Machine-learning estimates, not calculations

With ML-HSE06, we obtain for an interstitial Li atom next to an extra O atom between lattice sites in monoclinic HfO2 a binding energy of the complex formed via Li_i(+1) + O_i(-2) → Li_i–O_i(-1) of 0.98 eV.

Calculations on the Al_Si-F_C complex in 4H-SiC with ML-predicted HSE06 yield an energy lowering upon pairing, Al_Si(-1) + F_C(+3) → Al_Si–F_C(+2) of 2.29 eV.

Calculations on the 1NN complex of the F_i defect with Li at a site normally held by Al in alpha-Al2O3 in R-3c with ML-predicted HSE06 yield a pair binding energy (Li_Al(0) + F_i(0) → Li_Al–F_i(0)) of 1.59 eV.